# Surrogate-model predictions for known or invented materials (not calculations)

[ML-DFT (r2SCAN)] Au4YSb (space group #216): volume-normalised absorption cross-section of a small spherical particle in water over 400–700 nm = 11.3 μm²/μm³
[ML-r²SCAN+rVV10] La3SbP2 (space group #71): volume-normalised absorption cross-section of a small spherical particle in water over 400–700 nm = 10.8 μm²/μm³
[ML-DFT (r2SCAN)] CuRh8Ge2 (space group #71): volume-normalised absorption cross-section of a small spherical particle in water over 400–700 nm = 11.1 μm²/μm³
[ML-DFT (r2SCAN)] Cu3RuLa2 (space group #166): volume-normalised absorption cross-section of a small spherical particle in water over 400–700 nm = 12.9 μm²/μm³
[ML-DFT (r2SCAN)] Cu2Ca2SbAs (space group #187): volume-normalised absorption cross-section of a small spherical particle in water over 400–700 nm = 8.39 μm²/μm³
[ML-DFT (r2SCAN)] Sc3Ru3AgGe2 (space group P-62m): volume-normalised absorption cross-section of a small spherical particle in water over 400–700 nm = 11.7 μm²/μm³
[ML-DFT (r2SCAN)] MgNb2C (space group #160): volume-normalised absorption cross-section of a small spherical particle in water over 400–700 nm = 15.3 μm²/μm³
[ML-DFT (r2SCAN)] Ru4Sn4Ca3Ba (space group #62): volume-normalised absorption cross-section of a small spherical particle in water over 400–700 nm = 18.6 μm²/μm³